Estimates, from a fitted model

# ML-estimated second-order elastic constant C44 [gigapascals]; ML-estimated formation enthalpy per atom [eV/atom]; ML-estimated Debye temperature [K]; ML-estimated temperature of fusion [K]; ML-estimated total thermal conductivity [W/(cm K)]
indium tin telluride (In₀.₄₁Sn₀.₅₉Te) 17.1, -0.33, 180, 820, 0.0068
cubic Cr₀.₉Fe₀.₁ intermetallic (#229) 109, 0.08, 580, 1900, 0.14
Ta₀.₃W₀.₇ intermetallic 121, -0.08, 340, 3300, 1.0
strontium thallium fluoride (SrTlF₃) 15.8, -3.13, 210, 1000, 0.011
Mn₃Al₂(ZrO₄)₃ 87, -3.19, 590, 2000, 0.037
In₀.₉₉Tl₀.₀₁ intermetallic 5.6, -0.05, 110, 410, 0.75
Fe0.43Mn0.57 126, -0.03, 430, 1400, 0.12
cadmium silicide (Cd₂Si) 33.2, 0.02, 270, 850, 0.074
Sr3Ta2CoO9 79, -3.08, 420, 2200, 0.023
potassium lithium chromium oxide (K₃LiCr₂O₈) 13.3, -2.08, 310, 990, 0.018
O₁.₈₄Ge₀.₁₆ 5.2, -0.10, 260, 330, 0.023
CsRbCl2 5.6, -2.27, 160, 890, 0.009
O₈RuS₃ 16.6, -1.20, 270, 580, 0.042
KBr0.9Cl0.1 5.4, -2.06, 170, 970, 0.026
cesium magnesium fluoride (CsMgF₃) 23.4, -3.56, 320, 1100, 0.023
ScSeF 33.1, -2.92, 340, 1700, 0.048
Eu₀.₀₁Ba₀.₉₉ intermetallic 9.5, -0.02, 110, 970, 0.14
NbGe 92, -0.48, 420, 2000, 0.16
Rb₀.₁₅Cs₀.₈₅ intermetallic 1.36, -0.07, 42, 300, 0.19
tetragonal AsPS₄ (#82) 10.7, -0.24, 200, 660, 0.023
gallium oxide (GaO₂) 82, -1.75, 580, 1600, 0.14
gallium rhenium phosphide (Ga₃Re₃P₇) 83, -0.40, 400, 1600, 0.09
K₂TiSiO₅ 38.6, -2.92, 490, 1500, 0.027
MgZr₃I₁₂Cl₂ 7.4, -1.19, 120, 740, 0.0063